Within ML-r2SCAN, aluminum dissolved at low concentration in Ni (space group P63/mmc, hexagonal) is found to have a heat of solution from its element of -1.5 eV.